In place of calculations or measurements, all entries below give a machine-learned model's estimate of what the named method would yield. Some random noise has been added.

The value we adopt for the ML-estimated HSE06 binding energy (separated minus paired, all defects neutral) of a complex of interstitial Cu and P at a site normally held by Cu at nearest-neighbour separation in cuprite Cu2O is 1.6 eV.
Turning to In substituting for Hf next to a single Fe atom replacing Hf in polar orthorhombic HfO2, the ML-estimated HSE06 pair binding strength (energy by which the neutral pair lies below its separate neutral constituents) amounts to 0.8 eV.
Our ML-estimated HSE06 estimate of the neutral complex binding energy for the 1NN complex of a single Al interstitial with one Sr atom in place of a host C atom in diamond is 6.3 eV.
The ML-estimated HSE06 number for the pair binding strength (energy by which the neutral pair lies below its separate neutral constituents) of Bi substituting for O and H on the O sublattice on neighbouring sites in quartz-type GeO2 is 0.5 eV.
